Please note that all values here are machine-learned estimates of the indicated method's results, not actual calculations or measurements. Some random noise has been added.

Checked the surrogate DFT-r2SCAN segregation energy (dopant energy at the best interface site minus that inside the semiconductor) for TiSi on SiGe(110) with the Na_i defect at the interface (remark: an idealized interface) and got -0.3 eV.
If you need the solute segregation energy (energy with the dopant at its preferred interface site less that with it in the semiconductor) for interstitial niobium at the boundary between SiGe(001) and a film of Gd3Si5 (remark: an idealized interface), surrogate DFT-r2SCAN gives -1.77 eV.
Applied to gold at an interstitial site at the junction of PtZn and Si(001) (remark: an idealized interface), surrogate DFT-r2SCAN gives the best-site segregation energy (interface minus semiconductor interior) as -1.86 eV.
The short answer is that the surrogate DFT-r2SCAN interfacial dopant segregation energy for a single boron interstitial located at the Ge(110)/EuSi2 (ThSi2 type) boundary (remark: an idealized interface) is -2.7 eV.
Next is the Sc_i defect sitting between the Ag film and the Ge(111) surface (remark: an idealized interface), where surrogate DFT-r2SCAN puts the segregation energy (negative when the best interface site is more stable than a site inside the semiconductor) at -1.6 eV.
For HfRu on Si(001) with a substitutional indium atom at the interface (remark: an idealized interface), the surrogate DFT-r2SCAN segregation energy (negative when the best interface site is more stable than a site inside the semiconductor) is -1.19 eV.
With surrogate DFT-r2SCAN, the dopant segregation energy for boron substituting for Si located at the SiGe(001)/NbNi3 boundary (remark: an idealized interface) is -0.7 eV.
The surrogate DFT-r2SCAN number for the segregation energy per dopant atom of the Ru_i defect at the interface that Si(001) forms with Ta2Ni (remark: an idealized interface) is -2.6 eV.
The entry for nitrogen occupying one Si site at an interface site in the WB (relaxed from COD 9008954)/Si(001) stack (remark: an idealized interface) records the surrogate DFT-r2SCAN interface segregation energy (referenced to the dopant inside the semiconductor, negative if the best interface site attracts it) as -3.1 eV.
Within the surrogate DFT-r2SCAN approximation, the interface segregation energy (lowest-energy interface site minus semiconductor bulk site) for interstitial sodium at the Si(111) face beneath a layer of TiPt3 (relaxed from COD 1539263) (remark: an idealized interface) takes the value -1.8 eV.
Evaluating the bulk-to-interface segregation energy for an interface between K and Si(001) containing an interstitial chromium atom (remark: an idealized interface) with surrogate DFT-r2SCAN gives -1.14 eV.
Entry for Sn on SiGe(110) with titanium at an interstitial site at the interface (remark: an idealized interface): surrogate DFT-r2SCAN interface segregation energy = -0.9 eV.
The segregation energy (negative when the best interface site is more stable than a site inside the semiconductor) obtained with surrogate DFT-r2SCAN for the Mg (hcp)/Si(001) heterointerface hosting arsenic occupying one Si site (remark: an idealized interface) is -0.7 eV.
Next is the titanium interstitial in the interfacial region of Zr2Si (relaxed from COD 2310931)/Si(111) (remark: an idealized interface), where surrogate DFT-r2SCAN puts the segregation energy (minimum dopant energy over interface sites minus its energy within the semiconductor) at -1.87 eV.
Estimated interface segregation energy (referenced to the dopant inside the semiconductor, negative if the best interface site attracts it) for substitutional silicon on the Ge site at the buried interface of Zr5Ge3-covered Ge(111) (remark: an idealized interface) (surrogate DFT-r2SCAN): 0.0 eV.
The segregation energy (best interface site versus semiconductor bulk, negative values favour pile-up) obtained with surrogate DFT-r2SCAN for the platinum interstitial where NiP3 meets Si(110) (remark: an idealized interface) is about -1.67 eV.
The value we adopt for the surrogate DFT-r2SCAN segregation energy (negative when the best interface site is more stable than a site inside the semiconductor) of an interstitial gold atom at the buried interface of Eu-covered SiGe(001) (remark: an idealized interface) is -5.01 eV.
